Machine-learning estimates for real and hypothetical materials (not calculations).

[ML-HSE06 hybrid DFT] Cd3Se4 (space group C222): predicted band-gap energy = 1.35 eV
[ML-r2SCAN+rVV10] RuAl(110)/AlF3(10−10) interface (remark: this method failed a lab check): reversible work per unit area to separate the interface into two free surfaces = 0.30 J m-2
[ML-r2SCAN meta-GGA] crystalline Ru3Al on top of a-ZrO2 (remark: a learned potential made the glass; this method failed a lab check): effective workfunction Φ_eff = 4.34 eV
[ML-r2SCAN meta-GGA] GeNi2Sr(100) surface (space group Fmm2, No. 42): electron work function = 3.38 eV
[ML-HSE06 + SOC] Al0.5Ga0.5P/Si0.96875Sn0.03125 on Si0.5Ge0.5(110) (remark: this method failed a lab check): CBO (Si0.96875Sn0.03125 − Al0.5Ga0.5P) = -0.33 eV
[ML-r2SCAN+rVV10] SnAsSe (space group I4/m): effective mass of electrons = 0.37 m_e
[ML-HSE06 + SOC] In0.5Ga0.5As0.1875P0.8125/InxGa1−xAs (x = 0.25) (substrate: In0.5Al0.5As0.0625P0.9375(001)) (remark: this method failed a lab check): VBO (In0.5Ga0.5As0.1875P0.8125 − In0.25Ga0.75As) = -0.42 eV
[ML-HSE06+D3] CsAlS2 (space group I-42d): predicted band-gap energy = 4.62 eV
[ML-r2SCAN+rVV10] O2Ru(102) surface (space group Pnma, No. 62): electron work function = 5.76 eV
[ML-r2SCAN meta-GGA] RhRuV6 (space group Cmmm, No. 65): shear modulus = 95 GPa
[ML-r2SCAN+rVV10 with HSE06 band edges] Ca5SSe4 (space group Immm, No. 71), S vacancy (remark: further charges may be stable): (1+/0) charge transition level above the VBM = 2.45 eV
[ML-r2SCAN+rVV10 with HSE06 band edges] La2O2Te(103) (I4/mmm)/RbTbS2(10-14) (R-3m) heterostructure (remark: 4f levels left out): VBO (La2O2Te − RbTbS2) = 1.19 eV